Pnma MoO3(100) on C2/c BiVO4(010) was studied in ML-r²SCAN+rVV10 (remark: this method failed a lab check), where its work of separation W_sep equals 0.29 J m-2.

Within ML-r²SCAN+rVV10, BaZrN2(001) (P4/nmm) with a Sc3InN(100) (Pm-3m) overlayer (remark: this method failed a lab check) is found to have a work of separation W_sep of 1.47 J m-2.

SrO(100) (Fm-3m) with a Ta(110) (Im-3m) overlayer was studied in ML-r²SCAN+rVV10 (remark: this method failed a lab check), where its work of separation W_sep equals 1.20 J m-2.

Within ML-r²SCAN+rVV10, Zr(0001) (P6_3/mmc) with an Al5C3N(0001) (P6_3/mmc) overlayer (remark: this method failed a lab check) is found to have a work of separation W_sep of 2.31 J m-2.

Within ML-r²SCAN+rVV10, AlAs(110) (F-43m) with a GdNbO4(110) (C2/c) overlayer (remark: this method failed a lab check) is found to have a work of separation W_sep of 0.99 J m-2.

I-42d AgAlSe2(101) on P42/nmc ZrO2(001) was studied in ML-r²SCAN+rVV10 (remark: this method failed a lab check), where its work of separation W_sep equals 0.80 J m-2.

Bi2Se3O10(11-1) (C2/c) with a PbO(100) (Pbcm) overlayer was studied in ML-r²SCAN+rVV10 (remark: this method failed a lab check), where its work of separation W_sep equals 0.24 J m-2.

BaTe(100) (Fm-3m) with a TaN(10-10) (P-6m2) overlayer was studied in ML-r²SCAN+rVV10 (remark: this method failed a lab check), where its work of separation W_sep equals 0.58 J m-2.

ZrN(100) (Fm-3m) with a FeCo(110) (Pm-3m) overlayer was studied in ML-r²SCAN+rVV10 (remark: this method failed a lab check), where its work of separation W_sep equals 2.69 J m-2.

Fm-3m LaH2(111) on I41/amd SrCu2O2(100) was studied in ML-r²SCAN+rVV10 (remark: this method failed a lab check), where its work of separation W_sep equals 1.33 J m-2.

Within ML-r²SCAN+rVV10, Rb2Se(111) (Fm-3m) with a ScNi2(100) (Fd-3m) overlayer (remark: this method failed a lab check) is found to have a work of separation W_sep of 0.79 J m-2.

PtP2(110) (Pa-3) with a Lu2Ti2O7(110) (Fd-3m) overlayer was studied in ML-r²SCAN+rVV10 (remark: this method failed a lab check), where its work of separation W_sep equals 0.85 J m-2.

Within ML-r²SCAN+rVV10, P63/m Si3N4(0001) on Cmcm Ta3N5(001) (remark: this method failed a lab check) is found to have a work of separation W_sep of 3.43 J m-2.

Within ML-r²SCAN+rVV10, Au2O3(110) (Fdd2) with a LuMg(100) (Pm-3m) overlayer (remark: this method failed a lab check) is found to have a work of separation W_sep of 6.96 J m-2.

GaN(11-20) (P6_3mc) with a Bi2Ru2O7(111) (Fd-3m) overlayer was studied in ML-r²SCAN+rVV10 (remark: this method failed a lab check), where its work of separation W_sep equals 1.62 J m-2.

CaIr2P2(0001) (P3_221) with a SrNb2O6(010) (P2_1/c) overlayer was studied in ML-r²SCAN+rVV10 (remark: this method failed a lab check), where its work of separation W_sep equals 1.30 J m-2.

Within ML-r²SCAN+rVV10, GaN(100) (F-43m) with a W2B(001) (I4/mcm) overlayer (remark: this method failed a lab check) is found to have a work of separation W_sep of 5.64 J m-2.

Cu(111) (Fm-3m) with a Si3Ge(110) (P-4m2) [diamond structure (100)] overlayer was studied in ML-r²SCAN+rVV10 (remark: this method failed a lab check), where its work of separation W_sep equals 2.68 J m-2.

Within ML-r²SCAN+rVV10, MgCl2(0001) (P-3m1) with a Cu(111) (Fm-3m) overlayer (remark: this method failed a lab check) is found to have a work of separation W_sep of 0.29 J m-2.

Within ML-r²SCAN+rVV10, Imm2 Cu2GeTe3(101) on P21/c HfO2(10-1) (remark: this method failed a lab check) is found to have a work of separation W_sep of 0.77 J m-2.

MnPt(110) (P4/mmm) with a TeO2(110) (P4_12_12) overlayer was studied in ML-r²SCAN+rVV10 (remark: this method failed a lab check), where its work of separation W_sep equals 1.69 J m-2.

Er2O2Se(0001) (P-3m1) with a Bi(0001) (R-3m) overlayer was studied in ML-r²SCAN+rVV10 (remark: this method failed a lab check), where its work of separation W_sep equals 0.35 J m-2.

LaAlO3(01-12) (R-3c) with a NiO(100) (Fm-3m) overlayer was studied in ML-r²SCAN+rVV10 (remark: this method failed a lab check), where its work of separation W_sep equals 1.20 J m-2.

BN(110) (F-43m) with a PbBr2(001) (Pnma) overlayer was studied in ML-r²SCAN+rVV10 (remark: this method failed a lab check), where its work of separation W_sep equals 0.33 J m-2.